At the ML-r2SCAN+rVV10 with HSE06 band edges level, Bi(0001) on Ta2O5(111) (B-type pentoxide structure) shows an electron barrier of 1.08 eV.

At the ML-r2SCAN level, a neutral iron-site vacancy (VFe) in Gd3FeSi3 (gadolinium iron silicide) (Pbcn, No. 60) (Fe-rich) shows a formation energy of 1.19 eV.

At the ML-r2SCAN+rVV10 level, glassy Si22.2Al14.4Ca4.5O35.3N23.5 (remark: a learned potential made the glass) shows a density of 2.88 g/cm³.

According to ML-r2SCAN, Ni6Ga2N (nickel gallium nitride) (P4/mmm, No. 123) has a formation energy of -0.21 eV/atom.

According to ML-r2SCAN, Sr3SiO5 (R3m, No. 160) has a hole mass of 3.11 m_e.

At the ML-r2SCAN+rVV10 with HSE06 band edges level, a distorted antiperovskite Ca3AsN(100)/tetragonal copper gallium sulfide (110) heterostructure shows a valence offset (film less substrate) of 0.78 eV.

According to ML-r2SCAN, Sc6Nb4CrAs5Se4 (Cmcm, No. 63) has a formation energy of -1.27 eV/atom.

According to ML-r2SCAN, glassy hafnium-germanium (46 at.% Hf and 54 at.% Ge) (remark: a learned potential made the glass) has a density of 10.84 g/cm³.

According to ML-r2SCAN with HSE06 band edges, the Ga2AsP(110)–strontium monosilicide interface (remark: this method failed a lab check) has an electron barrier of 0.96 eV.

At the ML-r2SCAN with HSE06's shift level, glassy germanium-tellurium-selenium (11 at.% Ge, 9 at.% Te and 80 at.% Se) (remark: a learned potential made the glass; this method failed a lab check) shows an estimated Tauc gap of 1.37 eV.

At the ML-DD-RSH-CAM level, an antimony-site vacancy (VSb) in ordered In0.25Ga0.75Sb (P-43m, No. 215) (remark: further charges may be stable) shows a transition level above valence band (0/-1) of 0.37 eV.

At the ML-RPBE level, the (10-12) surface plane of Ba2Ta5Te4RhO28 (P6_3/m, No. 176) shows an adsorption energy of H by RPBE of -1.58 eV.